| formula | space group | case | method | result |
|---|---|---|---|---|
| Ca8CuZn2(203) slab | C2/m | - | ML-DFT (r2SCAN) | DFT-r2SCAN adsorption energy of atomic fluorine -3.30 eV |
| CuCdHfO4(010) slab | C222_1 | - | an ML model of the study of adsorption in HSE06 (starting from r2SCAN's structures) | OH adsorption energy (HSE06) 1.08 eV |
| VCo3Si4(11-20) slab | R3 | - | ML-RPBE | E_ads(C) from RPBE 2.37 eV |
| La2NiSb(210) slab | Pnma | - | ML-RPBE | CO adsorption energy using the revised PBE functional of Hammer, Hansen and Nørskov -1.76 eV |
| TaNiS3(011) slab | P2_1/m | - | ML-BEEF-vdW, on RPBE's structures | H adsorption energy (BEEF-vdW) 0.12 eV |
| Mo6CoSi | Pm-3 | (100) surface | ML-RPBE | OH adsorption energy using the revised PBE functional of Hammer, Hansen and Nørskov -1.08 eV |
| W11Mo5(10-1) slab | Pm | - | ML-RPBE | E_ads(N) from RPBE -1.70 eV |
| V3Cd4C2(0001) slab | R-3m | - | an ML model of the study of adsorption in HSE06 (starting from r2SCAN's structures) | E_ads(O) from HSE06 1.83 eV |
| IrPtSn4 | P4/mmm | (001) surface | ML-DFT (r2SCAN) | DFT-r2SCAN adsorption energy of atomic fluorine -0.59 eV |
| Y6PtAg5(010) slab | Cmmm | - | an ML model of the study of adsorption in HSE06 (starting from r2SCAN's structures) | OH adsorption energy (HSE06) -2.22 eV |
| TaSeBr3(010) slab | P2/c | - | an ML model of the study of adsorption in HSE06+D4 (starting from r2SCAN's structures) | E_ads(H) from HSE06+D4 1.37 eV |
| La3Cu3Zn8(121) slab | Immm | - | ML-RPBE | CO adsorption energy using the revised PBE functional of Hammer, Hansen and Nørskov -0.89 eV |
| TiCuSc2(111) slab | P4/mmm | - | an ML model of the study of adsorption in HSE06+D4 (starting from r2SCAN's structures) | COOH adsorption energy (HSE06+D4) -3.37 eV |
| Ca2YScAl3Si3Ge(100) slab | Cm | - | ML-RPBE | E_ads(H) from RPBE -0.32 eV |
| ZrTaB4(10-12) slab | P6/mmm | - | ML-RPBE | E_ads(H) from RPBE -0.64 eV |
| Mo3Rh(0001) slab | R-3m | - | ML-RPBE | E_ads(H) from RPBE -0.51 eV |